At the ML-r2SCAN with HSE06 band edges level, Na on N-terminated diamond(001) (remark: this method failed a lab check) shows an n-type Schottky barrier height of 3.14 eV.
At the ML-r2SCAN meta-GGA level, NbCr2S in Cmcm shows an elastic shear modulus of 86 GPa.
According to ML-r2SCAN meta-GGA, RhB26N27 in Cm, monoclinic has an elastic shear modulus of 90 GPa.
According to ML-r2SCAN meta-GGA, the (130) surface of CeAl in Cmcm has a WF of 3.22 eV.
At the ML-r2SCAN+rVV10 level, melt-quenched amorphous Si0.74Al0.18B0.08O0.66N0.807 (remark: a learned potential made the glass) shows an E_form of -1.84 eV atom⁻¹.
According to ML-r2SCAN meta-GGA, Sr2Ca6Au in Fm-3m, cubic has a K0 of 17.2 GPa.
According to ML-r2SCAN meta-GGA, melt-quenched amorphous (HfO2)0.595(ZrO2)0.379(La2O3)0.026 (remark: a learned potential made the glass) has a low-frequency dielectric constant of 21.3.
At the ML-r2SCAN meta-GGA level, Sr3P6H6Pt5 in Cmce, orthorhombic shows an electronic part of the relative permittivity at the r²SCAN level of 11.8.
According to ML-r2SCAN meta-GGA, SrHfF6 in P2_1/c, monoclinic (remark: without LO-TO splitting) has a highest-frequency Γ mode without LO–TO splitting of 603 1/cm.
At the ML-r2SCAN meta-GGA level, La3YSc4O12 in Pm, monoclinic shows an electronic part of the relative permittivity at the r²SCAN level of 4.55.
At the ML-r2SCAN meta-GGA level, a BaIr/a-SiO2 gate stack (remark: a learned potential made the glass) shows an unrelaxed work of separation of 1.88 J m⁻².
According to ML-r2SCAN+rVV10, the interface between Cu3Au(111) and Ga2O3(01−12) (corundum structure) (remark: this method failed a lab check) has a separation work of 1.34 J m⁻².